| crystal | theory | remark | valence band discontinuity ΔEv (positive if higher in the film) [eV] |
|---|---|---|---|
| tetragonal RbAlF4(001) deposited on orthorhombic YF3(101) | ML-r2SCAN+rVV10 with HSE06 band edges | - | 2.12 |
| triclinic HfZrO4(001) [baddeleyite (001)] deposited on monoclinic Al2O3(100) | ML-r2SCAN+rVV10 with HSE06 band edges | - | -0.19 |
| cubic Li2AgSb(100) deposited on tetragonal Cu2HgSiTe4(110), coincidence cell 3 | ML-r2SCAN+rVV10 with HSE06 band edges | - | 0.99 |
| cubic Na2S(111) deposited on tetragonal CuGaS2(110) | ML-r2SCAN+rVV10 with HSE06 band edges | - | -0.65 |
| tetragonal SnO(001) deposited on columbite MgNb2O6(100) | ML-r2SCAN+rVV10 with HSE06 band edges | - | 2.46 |
| Pnnm RuAs2(010) on F-43m BAs(110) | ML-r2SCAN+rVV10 with HSE06 band edges | - | -0.72 |
| Fm-3m Li2O(111) on Pn-3m Cu2O(111) | ML-r2SCAN+rVV10 with HSE06 band edges | - | -1.37 |
| P-3m1 CaMg2Sb2(10-11) on R-3 ZnSnF6(11-20) | ML-r2SCAN+rVV10 with HSE06 band edges | - | 6.18 |
| monoclinic BiSe2(10-1) deposited on cubic InP(110) | ML-r2SCAN+rVV10 with HSE06 band edges | - | 0.22 |
| orthorhombic CrSBr(001) deposited on cubic MgSe2(110) | ML-r2SCAN+rVV10 with HSE06 band edges | - | -0.91 |
| F-43m ZnTe(110) on P63mc ZnS(10-10) [4H polytype] | ML-r2SCAN+rVV10 with HSE06 band edges | - | 1.16 |
| R-3m CsICl2(01-12) on I-42d CuAlS2(110) | ML-r2SCAN+rVV10 with HSE06 band edges | - | -1.03 |
| P6222 CrSi2(10-10) on R-3m NaErS2(10-14), fit 2 | ML-r2SCAN+rVV10 with HSE06 band edges | 4f levels left out | 1.98 |
| orthorhombic GeS(100) deposited on tetragonal CuInSe2(101), coincidence cell 2 | ML-r2SCAN+rVV10 with HSE06 band edges | - | 0.24 |
| orthorhombic SrCaGe(100) deposited on cubic Ge(100) | ML-r2SCAN+rVV10 with HSE06 band edges | - | -0.42 |
| marcasite-type OsSb2(010) deposited on rhombohedral RbTbSe2(0001) | ML-r2SCAN+rVV10 with HSE06 band edges | 4f levels left out | -0.71 |
| tetragonal NiF2(100) deposited on orthorhombic YFeO3(001) | ML-r2SCAN+rVV10 with HSE06 band edges | - | -0.74 |
| orthorhombic PbZrO3(001) deposited on cubic BeSe(111)A | ML-r2SCAN+rVV10 with HSE06 band edges | - | -1.60 |
| P212121 BaSiO3(001) on Cmcm SnSe(010) | ML-r2SCAN+rVV10 with HSE06 band edges | - | -3.29 |
| orthorhombic SrGd2O4(001) deposited on orthorhombic InI(010) | ML-r2SCAN+rVV10 with HSE06 band edges | 4f levels left out | -2.30 |
| F-43m InSb(110) on R-3m CdCN2(01-12) | ML-r2SCAN+rVV10 with HSE06 band edges | - | 1.35 |
| cubic CdF2(111) deposited on rhombohedral NiBr2(0001) | ML-r2SCAN+rVV10 with HSE06 band edges | - | -2.05 |
| trigonal SrMg2N2(0001) deposited on tetragonal Ca4Sb2O(001) | ML-r2SCAN+rVV10 with HSE06 band edges | - | -0.86 |
| tetragonal Ba3SiO5(001) deposited on cubic InP(110) | ML-r2SCAN+rVV10 with HSE06 band edges | - | -0.39 |
| hexagonal SrIn2P2(0001) deposited on trigonal BaMg2Bi2(10-11) | ML-r2SCAN+rVV10 with HSE06 band edges | - | -0.04 |
| rhombohedral ZnPdF6(12-32) deposited on trigonal Li2ZrF6(10-10) | ML-r2SCAN+rVV10 with HSE06 band edges | - | -0.03 |
| tetragonal Cu2ZnGeS4(001) deposited on anti-Ruddlesden–Popper Ca4Bi2O(001), coincidence cell 2 | ML-r2SCAN+rVV10 with HSE06 band edges | - | -1.51 |
| orthorhombic K2PtS2(001) deposited on cubic AgCl(100) | ML-r2SCAN+rVV10 with HSE06 band edges | - | 1.09 |
| Fm-3m NaH(100) on F-43m ZnSe(111)A | ML-r2SCAN+rVV10 with HSE06 band edges | - | -1.48 |
| trigonal GeO2(10-10) deposited on 6H SiC(0001)B | ML-r2SCAN+rVV10 with HSE06 band edges | - | -2.54 |
| β-PbF2(110) deposited on HfO2(010) [Pbca] | ML-r2SCAN+rVV10 with HSE06 band edges | - | -0.13 |
| Pm-3m KZnF3(100) on Pbcm TlF(100) | ML-r2SCAN+rVV10 with HSE06 band edges | - | -1.58 |